Neural-network predictions (not simulated directly)

Crystal; Method; Remark; Result
In0.1875Ga0.8125As0.6875Sb0.3125/Cd0.3125Mg0.6875S0.125Se0.875 heterostructure on a (001) InP substrate; ML-HSE06 + SOC; this method failed a lab check; band offset VBM(In0.1875Ga0.8125As0.6875Sb0.3125) − VBM(Cd0.3125Mg0.6875S0.125Se0.875) 1.80 eV
GaAs0.9375Sb0.0625/Si0.0625Ge0.90625Sn0.03125 on AlAs(001); ML-HSE06 + SOC; this method failed a lab check; band offset VBM(GaAs0.9375Sb0.0625) − VBM(Si0.0625Ge0.90625Sn0.03125) -0.49 eV
GaAs0.875P0.125/GaAs0.3125Sb0.6875 on In0.5625Al0.4375P(001); ML-HSE06 + SOC; this method failed a lab check; band offset VBM(GaAs0.875P0.125) − VBM(GaAs0.3125Sb0.6875) -0.80 eV
In0.0625Al0.9375As0.625P0.375/InP heterostructure on a (001) Al0.375Ga0.625As substrate; ML-HSE06 + SOC; this method failed a lab check; band offset VBM(In0.0625Al0.9375As0.625P0.375) − VBM(InP) -0.33 eV